## C5 Ta1 Y4 [No. 71]
ML-r2SCAN results
resistivity at 300 K: 67 μΩ cm

## Ba2 Cl1 I1 K4 Se6 Y2 [No. 6]
ML-r2SCAN results
predicted band gap: 2.42 eV